Estimates, from a fitted model

For each compound: ML-estimated elastic constant C33 [GPa]; ML-estimated temperature of fusion [K]; ML-estimated Debye temperature θ_D [kelvins]; ML-estimated enthalpy of formation [eV/atom]
Mg0.044Zr0.0066Hf0.0374Al0.912N = 335 2411 838 -1.62
CaIF (No. 129) = 19.8 1135 207 -3.03
germanium carbide = 405 2030 741 0.12
Cs3Er = 5.7 425 54.3 0.07
NaReO2F4 = 41.4 526 204 -2.21
RbNiI3 = 35.4 875 121 -0.86
Y2SeO6 (No. 136) = 236 1820 474 -2.71
SrSnH4 = 55 697 283 -0.27
SnPdS3 = 53 1064 216 -0.49
P4/nmm Zn0.06Ru2.94Co29Si4B10 = 344 1539 466 -0.30
Na6SiSO8 = 94 1162 470 -2.26
CPtS3 = 59 838 197 -0.12
zinc dihydride (No. 136) = 64 458 342 0.04
CuH2 = 120 599 412 0.13
Sm2Gd4Te2S7 = 104 1803 243 -2.19
Ga5Si3 = 128 621 337 -0.04